Machine-learning estimates, not calculations

Formula; Space group; Case; Functional; Remark; Result
zinc(II) sulfide (ZnS); F-43m; Hf(i) migration, zinc-blende, q = +1; ML-r²SCAN; -; migration barrier 1.22 eV
trisilicon tetranitride (Si3N4); P63/m; As(i) migration, β-phase, q = 0; surrogate r²SCAN; -; migration barrier 0.28 eV
rutile tin(IV) oxide; P42/mnm; Se-F pair (SeO–FO); ML-estimated HSE; shallow levels aren't counted; (+1/+3) charge transition level above the VBM 0.67 eV
alpha-Al2O3; R-3c; Li on Al's site next to Zn on Al's site; ML-HSE; -; pair binding energy for (Li(Al)-Zn(Al))[0] from Li(Al)[0] + Zn(Al)[0] (> 0 is attractive) 0.54 eV
Ge; Fd-3m; C migration by the interstitial mechanism, diamond-cubic, charge -2; ML-estimated r²SCAN; -; migration barrier 0.62 eV
gallia (Ga2O3); C2/m; Ni(i) migration, β-phase, q = 0; estimated r²SCAN; -; migration barrier 0.39 eV
molybdenite (molybdenum(IV) sulfide); P63/mmc; Na-Na pair (Na(i)–Na(i)); ML-predicted HSE; -; pair binding energy for neutral pair from neutral constituents (> 0 is attractive) -0.37 eV
tetragonal strontium titanium oxide; -; vacancy-Ga pair (VSr–GaTi); ML-predicted HSE; shallow levels aren't counted; (−3/−1) charge transition level above the VBM 0.83 eV
monoclinic zirconium oxide; -; Ti-Nb pair (TiZr–NbZr); ML-HSE; shallow levels aren't counted; (−1/0) charge transition level above the VBM 4 eV
zinc-blende gallium monoarsenide; -; Zr-P pair (ZrGa–PGa); surrogate HSE; -; pair binding energy for (P(Ga)-Zr(Ga))[+1] from P(Ga)[0] + Zr(Ga)[+1] (> 0 is attractive) 0.35 eV
zinc monoxide (ZnO); P63mc; P(i) migration, wurtzite, q = +1; ML-estimated HSE; -; migration barrier 1.43 eV
hafnium zirconate (HfZrO4); Pc; Co-C pair (Co(i)–C(i)), an ordered alloy; estimated HSE; shallow levels aren't counted; (−1/+1) charge transition level above the VBM 3.47 eV